Surrogate-model predictions

crystal & theory & remark & work of separation W_sep [J/m²] \\
\hline
I41/amd Sn(100) on I-42d CdGeAs2(110) & estimated r²SCAN+rVV10 & this method failed a lab check: work of separation & 0.79 \\
ScNiBi(100) on BaZrO3(100) & estimated r²SCAN+rVV10 & - & 1.62 \\
Fd-3m YIr2(111) on R-3m RbLaO2(10-14) & estimated r²SCAN+rVV10 & this method failed a lab check: work of separation & 1.06 \\
ZrW2(111) on SrCaSn(100) & estimated r²SCAN+rVV10 & this method failed a lab check: work of separation & 2.15 \\
P4/mmm MnPd(110) on P21/m NbSe3(10-1) & estimated r²SCAN+rVV10 & - & 1.3 \\
Pmmn Cu3Sn(021) on Pnma IrSi(010) & estimated r²SCAN+rVV10 & - & 2.66 \\
F-43m BeSe(110) on F-43m SiC(110) & estimated r²SCAN+rVV10 & - & 1.49 \\
Pm-3m TbMg(111) on P63/mmc Zr(0001) & estimated r²SCAN+rVV10 & - & 2.41 \\
TmAu(110) on TiGa3(112) & estimated r²SCAN+rVV10 & - & 2.41 \\
Fd-3m SrPd2(100) on I4/mmm Ba2ZrS4(001) & estimated r²SCAN+rVV10 & this method failed a lab check: work of separation & 1.16 \\
ScAl3(100) on ErAs(100) & estimated r²SCAN+rVV10 & - & 1.78 \\
TiIr3(110) on Pt3Ge(112) & estimated r²SCAN+rVV10 & - & 4.39 \\